crystal; space group; method; plasma frequency [eV]
Y₃CuAl; Cmcm, #63; ML-DFT (r2SCAN); 2.46